Every entry in this file is a machine-learned estimate of what the listed functional would return, not a calculated or measured result. Some random noise has been added.

Note that the ML-predicted r²SCAN work of separation for a film of W(110) on MoN(101̄1) (δ-MoN type) with N at a dose of 3.5e14 cm^-2 at the interface (remark: not checked against measurements) is 3.3 J m⁻².
For the N_Si–Be_Ge complex in zinc-blende SiGe (F-43m, no. 216, ordered alloy structure), the E_bind (neutral defects, positive = bound) expected from ML-predicted HSE is about 1.7 eV.
When the Ru(0001)/LiF(001) (rock salt type) interface with B at a dose of 3.5e14 cm^-2 (remark: this method failed a lab check: a work of adhesion's change between two substrates) is treated with ML-predicted r²SCAN+rVV10, the work of separation (relaxed separated slabs minus the joined interface, per unit area, with the impurity on its preferred side) is 0.6 J m⁻².
Turning to the Cl_O–Te_O center in rutile tin dioxide (P4₂/mnm, tetragonal), the ML-predicted HSE pairing energy for neutral defects (energy cost of separating the pair) amounts to 0.6 eV.
Evaluating the work of separation for TiSi(001) (FeB type) covered first with an amount of B equivalent to 0.62 ML and then with Sn(100) (remark: not checked against measurements) with ML-predicted r²SCAN gives about 1.2 J m⁻².
For the binding energy of the complex for neutral defects (isolated defects minus complex) of H on Ge's site next to interstitial C in diamond-cubic Ge (Fd-3m), ML-predicted HSE yields 3.3 eV.
The ML-predicted HSE functional places the pairing energy for neutral defects (positive = bound) for the complex formed by an Al-on-Ge substitution and a Mn-on-Ge substitution in zincblende SiGe (ordered mixed crystal) at about 0.6 eV.
For reference, the ML-predicted HSE total binding energy for a single N2B2V defect in germanium (Ge) (remark: all defects neutral) is 3.76 eV.
In ML-predicted r²SCAN, the relaxed work of adhesion associated with YF₃(010) (β-YF3 type) covered first with H at a coverage of 3/4 ML and then with TiAl(101) (remark: not checked against measurements) is 0.1 J m⁻².
The ML-predicted HSE pairing energy for neutral defects (positive = bound) for a vacancy of O next to C on O's site in ZrSiO4 (I41/amd) is 2.24 eV.
